These calculated values have been blurred a little, so none is exact.

In approximate r2SCAN, the Eb for S_{O}⁰ + Cu_{i}⁺ → (S_{O}–Cu_{i})⁺ (positive means attraction) associated with a pair made of an interstitial Cu atom and a S-for-O substitution in monoclinic hafnium oxide (P21/c) (remark: a level of S_O–Cu_i may be missing) is about 0.81 eV.
At the approximate HSE06 level, the metastable (-/2-) CTL below the CBM for a pair made of a Zn-for-Al substitution and a F-for-O substitution in corundum (alumina) is 1.71 eV.
What does approximate PBE0 give for the (0/-) CTL above the VBM of a pair made of a vacant O site and a Si-for-Hf substitution in monoclinic hafnium oxide (P21/c)? 4.7 eV.
If approximate r2SCAN is used for a pair made of a vacant F site and a La-for-Ca substitution in fluorite calcium fluoride, the resulting Eb for La_{Ca}⁺ + Va_{F}⁻ → (La_{Ca}–Va_{F})⁰ (positive means attraction) is about 1.2 eV.
Next is the Sc-on-Ga or Sc-on-In substitutional defect at the interface of In0.5Ga0.5As on (001) InP (areal density 1.43 × 10¹⁴ cm⁻²), where approximate r2SCAN puts the ΔE for solute transfer (bulk InP → bulk In0.5Ga0.5As) at about 0.1 eV.
For reference, the approximate r2SCAN work of separation W_sep without relaxation for crystalline TaWC2 in contact with ZrO2, with 7 interfacial O atoms per nm² (remark: a learned potential made the glass) is 2.65 J m⁻².
For a pair made of a vacant Al site and a Ca-for-Al substitution in alpha-alumina (R-3c) (remark: Ca_Al–v_Al(-4) may not be converged; Ca_Al–v_Al can rearrange into a lower defect; v_Al can rearrange into a lower defect), the Eb for Ca_{Al}⁻ + Va_{Al}³⁻ → (Ca_{Al}–Va_{Al})⁴⁻ (positive means attraction) at the approximate PBE0 level of theory is -0.6 eV.
In the case of C on O's site next to interstitial F in monoclinic ZrO2 (P21/c) (remark: C_O–F_i(+2) can rearrange into a lower defect; C_O–F_i(0) can rearrange into a lower defect; the host may rearrange around C_O–F_i(0); C_O–F_i can rearrange into a lower defect), the (2+/0) CTL below the CBM from approximate HSE06 is about 2.04 eV.
Property: metastable (0/-) CTL above the VBM; system: Mg on Hf's site next to S on O's site in monoclinic HfO2 (P21/c); approximate r2SCAN value: 1.99 eV.
Based on approximate r²SCAN+rVV10 with HSE06 band edges, the conduction band lineup (TiNBr measured from Mo0.25W0.75Te2) for a TiNBr/MoxW1−xTe2 (x = 0.25) heterobilayer (remark: unreliable, as it has next to no gap) is estimated at about -0.51 eV.
The conduction band lineup (CuAlTe2 measured from RbCaF3) that approximate r²SCAN+rVV10 with HSE06 band edges assigns to chalcopyrite CuAlTe2(110)/cubic RbCaF3(110) is about -1.38 eV.
For the Eb for neutral defects (positive means attraction) for a pair made of a vacant Cd site and a P-for-Te substitution in zincblende cadmium telluride (remark: the host may rearrange around P_Te–v_Cd(0); P_Te–v_Cd can rearrange into a lower defect), the approximate HSE06 value is 0.7 eV.
[approximate HSE06] The Eb for Ca_{Ga}⁻ + Zr_{Ga}⁺ → (Ca_{Ga}–Zr_{Ga})⁰ (positive means attraction) for a pair made of a Zr-for-Ga substitution and a Ca-for-Ga substitution in monoclinic gallium oxide is 0.57 eV.
The valence band lineup (AlGaAs2 measured from Ca3VN3) for tetragonal AlGaAs2(100) [zincblende (110)]/orthorhombic Ca3VN3(001), according to approximate r²SCAN+rVV10 with HSE06 band edges, is about 0.7 eV.
Density functional theory with approximate r2SCAN puts the E_mig for 3D diffusion for N migration by the interstitial mechanism in CdTe (F-43m, zinc-blende, charge +1, unpaired electrons: 2) at about 1.3 eV.
